Approximate values from a learned model for known or invented materials.

According to ML-r2SCAN+rVV10, Sc4Se5 [R-3c] has a bare plasma frequency ω_pl of 3.14 eV.